Estimates, from a fitted model

ML-estimated optical refractive index
Al₂BaGe₃O₁₀ | 1.69
BH3CTeO7 | 1.72
Na2Ca2Cr3O12 | 1.87
Mn₂Ba₃SO₉ | 1.92
BaH₁₂I₂O₆ | 1.64
TlYbO₂ | 2.32
SrCl₃ | 1.85
Sr2Cs2Se3O12 (P213) | 1.60